* Mg2FePS6 [R3], at 300 K: ML-r2SCAN+U lattice thermal conductivity along the c axis 3.17 W/(m·K)
* Cd6S4Te [Cmcm], at 300 K: ML-r2SCAN+rVV10 lattice thermal conductivity along the c axis 0.56 W/(m·K)
* CaHgTe2 [I-42d], at 300 K: ML-r2SCAN+rVV10 lattice thermal conductivity along the c axis 0.45 W/(m·K)
* Ag2MgSe4Si [I-42m], at 300 K: ML-r2SCAN+rVV10 lattice thermal conductivity along the c axis 0.47 W/(m·K)
* LuO2 [P63mc], at 300 K: ML-r2SCAN+U+rVV10 lattice thermal conductivity along the c axis 11.1 W/(m·K)
* GaKO12P4 [C2/m], at 300 K: ML-r2SCAN lattice thermal conductivity along the c axis 1.07 W/(m·K)
* CO4Sc4 [Cmc21], at 300 K: ML-r2SCAN lattice thermal conductivity along the c axis 12.6 W/(m·K)
* Be3MgSe2Te2 [Pna21], at 300 K: ML-r2SCAN lattice thermal conductivity along the c axis 16.7 W/(m·K)
* TeB2O6 [C2/c], at 300 K: ML-r2SCAN+rVV10 lattice thermal conductivity along the c axis 12.5 W/(m·K)
* O6P2SbSc [R3], at 300 K: ML-r2SCAN+U lattice thermal conductivity along the c axis 1.88 W/(m·K)
* InV2O6 [P-1], at 300 K: ML-r2SCAN+U lattice thermal conductivity along the c axis 4.9 W/(m·K)
* NiO8Sr2Ta2 [C2/c], at 300 K: ML-r2SCAN+U lattice thermal conductivity along the c axis 2.93 W/(m·K)
* In2MoO8Sb [Cmmm], at 300 K: ML-r2SCAN+U lattice thermal conductivity along the c axis 29.2 W/(m·K)
* O12S3Sn2 [P-1], at 300 K: ML-r2SCAN lattice thermal conductivity along the c axis 0.76 W/(m·K)
* Ag8Cd4Se8Si3Te8Ti [C2], at 300 K: ML-r2SCAN+rVV10 lattice thermal conductivity along the c axis 0.37 W/(m·K)
* CuO4W [P-1], at 300 K: ML-r2SCAN lattice thermal conductivity along the c axis 5.2 W/(m·K)